Estimates, from a fitted model

# ML-estimated C44 [GPa]
Ga0.91Cu0.09 | 36.4
Ta0.2Mo0.8 | 106
Pd0.08Rh0.92 | 160
NdAgF4 | 23.0
LiBr0.1F0.9 | 49.2
Mo3Sb2.17Te4.83 | 32.0
Au12Al [Fm-3m, no. 225] | 31.6
Na0.5K0.5Cl [Fm-3m, no. 225] | 8.9